# Output of a DFT surrogate for materials that may not exist

Task: estimate the ML-r2SCAN with HSE06 band edges result for the ScCo/Si (100) contact (remark: this method failed a lab check).
Answer: electron barrier 0.2 eV

Task: estimate the ML-r²SCAN result for Ge4 Mg2 Ti1 Zn3 (P-4m2, no. 115).
Answer: plasma frequency 4.5 eV